Estimated by a model fitted to DFT

| Crystal | Symmetry | Case | Theory | Remark | Result |
|---|---|---|---|---|---|
| monoclinic ZrO2 | P21/c | 1NN complex of the Si-on-O substitution with the N interstitial | estimated HSE06 | shallow levels aren't counted | ε(+7/+5) − E_V 1.08 eV |
| wurtzite AlN | - | Sc replacing an Al atom next to a Be_i interstitial | ML-predicted HSE06 | shallow levels aren't counted | +2/0 level relative to the VBM 3.75 eV |
| molybdenite (MoS2) | P63/mmc | single Ni interstitial with Ag at a site normally held by Mo as its nearest neighbour | estimated HSE06 | shallow levels aren't counted | 0/-1 transition level relative to the CBM (downward) 0.9 eV |
| baddeleyite-type HfO2 | - | complex of an extra, interstitial Fe atom and a N interstitial | surrogate HSE06 | shallow levels aren't counted | transition level above valence band (0/-1) 3.36 eV |
| antiferrodistortive SrTiO3 | - | nearest-neighbor pair of Sn replacing a Ti atom and Hf on the Sr site | surrogate HSE06 | shallow levels aren't counted | +1/0 level, VBM-referenced 3.34 eV |
| diamond cubic Si | - | Si at an interstitial site as a nearest neighbour of one H atom in place of a host Si atom | surrogate HSE06 | shallow levels aren't counted | 0/-1 level relative to the VBM 1.02 eV |
| rutile TiO2 | - | nearest-neighbour pair of the Cl interstitial and Ga occupying one O site | surrogate HSE06 | - | binding energy (positive if they attract) (Ga_O(+3) + Cl_i(0) → Ga_O–Cl_i(+3)) 0.51 eV |
| 4H-SiC | - | nearest-neighbour pair of S on the Si sublattice and one Sc atom in place of a host C atom | ML-estimated HSE06 | - | defect-pair binding energy for S_Si(+1) + Sc_C(-1) → S_Si–Sc_C(0) 2.04 eV |
| α-Al2O3 | - | complex of a Hf_Al substitution and a Fe atom at an interstitial site | estimated HSE06 | shallow levels aren't counted | thermodynamic +2/+1 level above the valence band 4.07 eV |
| zinc-blende GaAs | - | Al on the Ga site next to a Li interstitial | estimated HSE06 | - | binding energy of the pair in charge state +1 -0.06 eV |
| cassiterite (SnO2) | - | Ca on Sn's site next to interstitial Co | ML-predicted HSE06 | - | energy gain upon Ca_Sn(0) + Co_i(+2) → Ca_Sn–Co_i(+2) 1.99 eV |
| wurtzite GaN | - | first-neighbour pair formed by interstitial Na and interstitial N | ML-HSE06 | - | binding energy of the complex formed via N_i(+1) + Na_i(+1) → N_i–Na_i(+2) -0.38 eV |
| HfZrO4 | Pc | nearest-neighbor pair of Re substituting for Hf and F substituting for O, an ordered alloy | surrogate HSE06 | - | binding energy of the neutral pair 0.89 eV |
| wurtzite ZnO | P63mc | F on O's site next to interstitial Fe | surrogate HSE06 | shallow levels aren't counted | +2/+1 thermodynamic level (from VBM) 1.87 eV |
| zircon-type HfSiO4 | - | Sn replacing a Si atom beside substitutional F on the O sublattice | estimated HSE06 | shallow levels aren't counted | +1/-1 transition level relative to the CBM (downward) 2.66 eV |
| Si3N4 | P63/m | migration of interstitial I, β-phase, charge -1 | ML-predicted r2SCAN | - | energy barrier for diffusion (excluding formation) 0.12 eV |
| beta-Ga2O3 | C2/m | complex of a vacant Ga site and Li substituting for Ga at nearest-neighbour separation | surrogate HSE06 | - | binding energy evaluated at the conduction band's bottom -1.68 eV |
| Si2N2O | Cmc21 | N_O substitution next to a manganese atom at an interstitial site | ML-predicted HSE06 | shallow levels aren't counted | ε(0/-1) above the valence band maximum 5.16 eV |
| hexagonal BN | - | interstitial Na and the As_N substitutional defect side by side | ML-estimated HSE06 | - | pair binding energy for a Fermi level at the conduction band's bottom 1.71 eV |
| ZB InP | - | Ag at an In site next to a Cl interstitial | ML-predicted HSE06 | - | binding energy evaluated at the valence band's top 0.68 eV |
| zinc-blende GaSb | - | nearest-neighbour configuration of a single Re atom replacing Ga and Si at a site normally held by Ga | ML-estimated HSE06 | - | binding energy (attraction positive) for Re_Ga(0) + Si_Ga(+1) → Re_Ga–Si_Ga(+1) 0.08 eV |
| germanium | - | Al on Ge's site next to interstitial C | ML-estimated HSE06 | - | binding energy of the neutral pair 1.07 eV |
| rhombohedral YOF | - | interstitial Sb atom with charge -1 | surrogate HSE06 | - | rate-limiting migration barrier 1.15 eV |
| bixbyite In2O3 | - | complex of lithium substituting for indium and a H_i interstitial | estimated HSE06 | - | fixed-charge binding energy (q = +1) 0.89 eV |